trigonal Na2MgSc2Te5 [P3m1] / ML-r2SCAN / predicted minimum direct energy gap 1.46 eV
monoclinic Cs4CaGePb4Se8 [C2/c] / ML-HSE06 / predicted minimum direct energy gap 1.73 eV
monoclinic Na3Mg2GaO6 [C2/m] / ML-r2SCAN+U / predicted minimum direct energy gap 2.56 eV
NaNi2F9 [P-1] / ML-HSE06 / predicted minimum direct energy gap 3.44 eV
monoclinic Pb2SnCl8 [C2/m] / ML-r2SCAN+rVV10 / predicted minimum direct energy gap 2.84 eV
monoclinic TaTeBr9 [P21/m] / ML-r2SCAN+rVV10 / predicted minimum direct energy gap 2.26 eV
rhombohedral PbInTeI [R3m] / ML-HSE06 / predicted minimum direct energy gap 1.05 eV
monoclinic Mg2Al2RuCl10 [P21] / ML-r2SCAN+rVV10 / predicted minimum direct energy gap 1.67 eV
orthorhombic C10H10Cl2CdN2 [Pnnm] / ML-r2SCAN+rVV10 / predicted minimum direct energy gap 3.37 eV
RbKSnO3 [C2/c] / ML-r2SCAN / predicted minimum direct energy gap 2.81 eV
tetragonal MgSe [I4/mcm] / ML-HSE06 / predicted minimum direct energy gap 3.13 eV
ZnTl2S4 [C2/m] / ML-r2SCANh / predicted minimum direct energy gap 1.40 eV
orthorhombic ZnNbF6 [Pmn21] / ML-HSE06 / predicted minimum direct energy gap 2.45 eV
Hf6ZrPtS16 [R-3m] / ML-HSE06 / predicted minimum direct energy gap 1.43 eV
monoclinic MgMnF6 [C2/c] / ML-r2SCAN+U / predicted minimum direct energy gap 3.40 eV
orthorhombic Tl2Al2O(OH)6 [Aea2] / ML-HSE06 / predicted minimum direct energy gap 4.84 eV